# Surrogate-model predictions for materials that may not exist (not simulated directly)

When BaY2CdO5 in Immm is calculated with ML-r²SCAN+U and HSE06, the high-frequency dielectric constant is 3.98.
We ran ML-DFT (r2SCAN) on HfSnGeO6 in Pna21 and found that its optical dielectric constant calculated with r2SCAN is 4.19.
When GdSc3O6 in Pccn is calculated with ML-HSE06, on the structure from r²SCAN, the electronic contribution to the relative permittivity at the HSE06 level is 4.20.
When alpha-Bi2Mo3O12 is calculated with ML-hybrid DFT (HSE06), the high-frequency dielectric constant is 4.69.
When K2Na4Hg2O5 in P42/mnm is calculated with ML-hybrid DFT (HSE06), the high-frequency dielectric constant is 3.06.
We ran ML-DFT (r2SCAN) on LiYSe2 in Pna21 and found that its high-frequency dielectric constant is 5.34.
We ran ML-hybrid DFT (HSE06) on triclinic FeSb2F8 in #2 and found that its high-frequency dielectric constant is 2.66.
We ran ML-r²SCAN and r²SCAN+rVV10 on orthorhombic Ba4TeSeSO in #44 and found that its high-frequency dielectric constant is 4.80.
When monoclinic YSb2 in #14 is calculated with ML-r²SCAN and r²SCAN+rVV10, the high-frequency dielectric constant is 21.4.
We ran ML-hybrid DFT (HSE06) on cubic Ca3Sc2Si3O12 in #230 and found that its high-frequency dielectric constant is 3.14.
We ran ML-hybrid DFT (HSE06) on triclinic Ca4BiNTe in #2 and found that its high-frequency dielectric constant is 7.38.
We ran ML-hybrid DFT (HSE06) on monoclinic Tl2Ni3Rh4S12 in #5 and found that its high-frequency dielectric constant is 12.5.
When tetragonal AgTcO4 in #88 is calculated with ML-hybrid DFT (HSE06), the high-frequency dielectric constant is 4.46.
When trigonal Sn2TeS6 in #162 is calculated with ML-hybrid DFT (HSE06), the high-frequency dielectric constant is 8.6.
We ran ML-hybrid DFT (HSE06) on rhombohedral AgSiP in #160 and found that its high-frequency dielectric constant is 10.7.
When triclinic KNbO3 in #2 is calculated with ML-hybrid DFT (HSE06), the high-frequency dielectric constant is 3.19.